Rough figures, taken from calculations and perturbed at random.

Result for Zn incorporated on Al or In sites at the In<sub>0.5</sub>Al<sub>0.5</sub>As/InP(001) heterojunction interface (1.43×10¹⁴ per cm²), approximate r²SCAN level, energy relative to the main interface site (in place of In, in the first atomic layer of InP): about 0.07 eV.
Our approximate HSE06 estimate of the migration barrier (at least along [0 1 0]) for Zn diffusing interstitially in monoclinic ZrO<sub>2</sub> (P2<sub>1</sub>/c, neutral) is about 3.0 eV.
For Si<sub>As</sub>–Cu<sub>Ga</sub> in gallium arsenide (GaAs) (remark: Cu_Ga–Si_As can rearrange into a lower defect), we find the approximate HSE06 transition level above valence band (-1/-2) to be 0.48 eV.
In this work, the metastable transition level below conduction band (+2/+1) for S<sub>O</sub>–S<sub>O</sub> in zinc oxide (ZnO) at the approximate HSE06 level is 1.8 eV.
As for migration of the N<sub>O</sub>–V<sub>O</sub> pair in anatase TiO<sub>2</sub> (I4<sub>1</sub>/amd, +1 charge state) (remark: The lowest form's or the saddle's largest moves, in the smaller cell and then in HSE06, add up to over 0.8 Å, so HSE06's value is less sure), the migration barrier (along [0 1 0]) with approximate HSE06 comes out at 2.2 eV.
Applied to N<sub>i</sub>–O<sub>N</sub> in gallium nitride (GaN) (remark: the host may rearrange around O_N–N_i(+1)), approximate HSE06 gives the transition level above valence band (+1/0) as 1.3 eV.
Going by approximate HSE06, the binding energy (positive if they attract) (between neutral defects) for V<sub>O</sub>–Si<sub>Al</sub> in theta-Al<sub>2</sub>O<sub>3</sub> should be about 1.4 eV.
[approximate dielectric-dependent hybrid+SOC] The electron barrier from the first layer into the second for NaTaO<sub>3</sub>/NaNbO<sub>3</sub> on LaAlO<sub>3</sub>(001) (remark: this method failed a lab check: barrier for electrons) is about -0.9 eV.
